A fitted model's guesses for known or invented materials.

compound  symmetry  functional  result
tetragonal SrMg2Ir2B  P4/mmm  ML-r²SCAN  α_s (opaque sample) 55 %
Tl7InTe4O24  P-1  ML-r²SCAN shifted to the HSE06 gap  optical anisotropy Δn in the long-wavelength limit 0.04
tetragonal Rb2TlBO4  I-4  ML-r²SCAN+U shifted to the HSE06 gap  ordinary refractive index at 589 nm 2.0
cubic CaMgIn6  Im-3m  ML-r²SCAN  CIE L* 95